| Compound | Symmetry | Method | Remark | Result |
|---|---|---|---|---|
| La(100) (Fm-3m) on top of As(0001) (R-3m) | - | ML-r2SCAN+rVV10 | this method failed a lab check | ideal work of separation (W_sep) 2.2 J m-2 |
| SrO(100) (Fm-3m) with a PtAl(111) (P2_13) overlayer | - | ML-r2SCAN+rVV10 with HSE06 band edges | this method failed a lab check | electron injection barrier 1.4 eV |
| glassy Si-Al-O-N (cation ratio Si:Al = 83:17, N/(N+O) = 0.24) | - | ML-HSE06 hybrid DFT | a learned potential made the glass | estimated band gap including tail states 5.0 eV |
| MgSe–InGaSb (In fraction 0.25) heterointerface (substrate: InP(001)) | - | ML-HSE06 with spin–orbit coupling | this method failed a lab check | valence-band edge of the first layer above that of the second layer -2.5 eV |
| In0.4375Ga0.5625As0.4375Sb0.5625–InAsP (P fraction 0.875) heterointerface (substrate: GaSb(110)) | - | ML-HSE06 with spin–orbit coupling | this method failed a lab check | valence-band edge of the first layer above that of the second layer 0.6 eV |
| Ti7Mo2Pd7Pt2Pb2 | Cmcm | ML-r2SCAN meta-GGA | - | intraband plasma frequency 2.6 eV |
| Nb in Al at 450 K | - | ML-r2SCAN meta-GGA | - | segregation free energy at grain boundaries (ΔF_seg) -0.4 eV |
| Y3Sc4Ru | Pmm2 | ML-r2SCAN meta-GGA | - | estimated electronic band gap 0.0 eV |